Machine-learning estimates, not calculations

compound & theory & remark & ideal work of separation [J m⁻²] \\
\hline
monoclinic MoO$_2$(10-1) grown on TeO$_3$(0001) & ML-estimated r2SCAN+rVV10 & this method failed a lab check: work of separation & 4.04 \\
Ru(0001) on SrHfO3(001) (orthorhombic perovskite structure) & ML-estimated r2SCAN+rVV10 & this method failed a lab check: a work of adhesion's change between two substrates & 1.61 \\
LuPd(111) grown on FeNi$_3$(111) & ML-estimated r2SCAN+rVV10 & - & 3.33 \\
Co$_2$B(101) grown on Cr$_3$C$_2$(001) & ML-estimated r2SCAN+rVV10 & - & 4.75 \\
TbHg(111) grown on W$_2$C(010) & ML-estimated r2SCAN+rVV10 & - & 3.85 \\
Hf$_3$Al$_3$C$_5$(0001) grown on LuPO$_4$(100) & ML-estimated r2SCAN+rVV10 & this method failed a lab check: work of separation & 1.66 \\
PrPt$_2$(110) grown on AlTi$_4$N$_3$(0001) & ML-estimated r2SCAN+rVV10 & - & 4.2 \\
V$_3$Si(100) grown on Pt$_3$Si(10-1) & ML-estimated r2SCAN+rVV10 & - & 4.55 \\
R-3m Bi4Se3(0001) on P63/mcm Y5Si3(0001) & ML-estimated r2SCAN+rVV10 & - & 2.63 \\
Fm-3m SnF3(111) on Fm-3m Cs2GeF6(111) & ML-estimated r2SCAN+rVV10 & - & 0.25 \\
Fe(110) grown on Cu$_2$CdGeTe$_4$(103) & ML-estimated r2SCAN+rVV10 & this method failed a lab check: work of separation & 2.27 \\
RuAl(111) grown on SrPd$_2$(111) & ML-estimated r2SCAN+rVV10 & - & 2.59 \\
SrO(100) grown on t-ZrO$_2$(100) & ML-estimated r2SCAN+rVV10 & - & 1.87 \\
Pm-3m Rb3AuO(110) on I-42d ZnSnP2(110) & ML-estimated r2SCAN+rVV10 & - & 0.87 \\
Be(0001) on an YF$_3$(010) (β-YF3 type) substrate & ML-estimated r2SCAN+rVV10 & this method failed a lab check: a work of adhesion's change between two substrates & 0.31 \\
Zr$_3$Te(100) grown on ZrRh$_3$(100) & ML-estimated r2SCAN+rVV10 & - & 4.22 \\